Estimated by a model fitted to DFT

With ML-HSE, we obtain for the (Zr_{Hf} + Fe_{i}) complex in monoclinic HfO2 (space group P21/c, #14) a pairing energy (positive = bound) for Zr_{Hf}^{×} + Fe_{i}^{••} → (Zr_{Hf}-Fe_{i})^{••} of 0.06 eV.